The numbers that follow are not calculations or measurements: all are machine-learned estimates of what the specified method would give. Some random noise has been added.

When CaMoO4(112) coated with Pb(111), with 12.8 atoms/nm² of chlorine at the boundary (remark: not checked against measurements) is treated with ML-r2SCAN, the relaxed work of separation (cost per unit area of detaching the film, with the impurity on the more favourable face) is about 0.07 J/m2.
Question: For a film of Co(0001) on VB(111) with an amount of nitrogen equivalent to 1/4 ML at the interface (remark: this method has passed no lab check, and failed one on pairs that react), what is the relaxed work of separation in ML-r2SCAN+rVV10? Answer: about 3.5 J/m2.
At the ML-r2SCAN level, the impurity-modified work of separation for an overlayer of Ru(0001) on V-terminated VB2(0001) with 3.7e14 atoms/cm² of chromium at the buried interface (remark: not checked against measurements) is 4.13 J/m2.
The ML-r2SCAN prediction for the relaxed separation work of Pb(001)/WO2(111) with a sheet density of 7.3e14 magnesium atoms per cm² between film and substrate (remark: not checked against measurements) is about 1.14 J/m2.
For the relaxed separation work (lower of the values for leaving the impurity on the film or on the substrate) of Ag(111) in contact with TiSi-terminated Ti5Si3(10-11) across an interface containing 9.8 atoms of boron per square nanometre (remark: not checked against measurements), ML-r2SCAN yields 1.4 J/m2.
Entry for Cd(0001) deposited over an amount of chlorine equivalent to 0.82 ML on CoSi(110) (remark: not checked against measurements): ML-r2SCAN interfacial work of separation = about 0.8 J/m2.
The ML-r2SCAN+rVV10 value of the relaxed interfacial work of separation for the Pd(111)/BeAl2O4(100) junction incorporating a sheet density of 1.4e15 titanium atoms per cm² (remark: this method failed a lab check: a work of adhesion's change between two substrates) is 3.0 J/m2.
The predicted work of separation after relaxation for the Mo(110)/Ti-terminated PbTiO3(100) stack with 0.89 ML of sulfur between the layers (remark: not checked against measurements), using ML-r2SCAN, is 0.1 J/m2.
The work of adhesion (energy per area to part the interface into relaxed surfaces, leaving the impurity where the energy is lower) that ML-r2SCAN+rVV10 assigns to a film of Mg(0001) on TiN(001) with 12.2 atoms/nm² of oxygen at the interface (remark: this method has passed no lab check, and failed one on pairs that react) is 2.3 J/m2.
Evaluating the film-substrate work of separation (including relaxation, with the impurity remaining on the surface where it is more stable) for the Cu(111)-on-YF3(010) interface carrying 12.7 atoms/nm² of fluorine (remark: not checked against measurements) with ML-r2SCAN gives 0.23 J/m2.
Density functional theory with ML-r2SCAN puts the work of separation for Nb(110)/Ta2C(01-11) with 3.4 sulfur atoms per square nanometre between film and substrate (remark: not checked against measurements) at 2.1 J/m2.
Within the ML-r2SCAN+rVV10 approximation, the film-substrate work of separation (including relaxation, with the impurity remaining on the surface where it is more stable) for Cu(001) on ZrN(001) with sulfur impurities at 8.4e14 cm⁻² between them (remark: this method has passed no lab check, and failed one on pairs that react) takes the value 2.3 J/m2.
The ML-r2SCAN result for the relaxed work of separation (cost per unit area of detaching the film, with the impurity on the more favourable face) of an overlayer of Tl(0001) on Pd2Si(0001) with nitrogen at a coverage of 1/4 ML at the buried interface (remark: not checked against measurements) is about 1.28 J/m2.
In ML-r2SCAN, the work of separation associated with the Ru(0001)/BaSO4(100) stack with 7.8e14 boron atoms per square centimetre between the layers (remark: not checked against measurements) is about 0.58 J/m2.
